Machine-learning estimates, not calculations

ML-r²SCAN+rVV10 gives a film of Cr5B3(001) on SiS2(010) (remark: this method failed a lab check: work of separation) a work of separation of 3.14 J m-2.